Machine-learning estimates, not calculations

Compound & Functional & Remark & Work of separation per unit area [J/m2] \\
\hline
Cmc21 WP2(010) on Fm-3m PbS(100) & surrogate r2SCAN+rVV10 & this method failed a lab check: work of separation & 0.5 \\